According to ML-r²SCAN, IrSi on InGaAs2(110) has an interface energy of 1.25 J/m².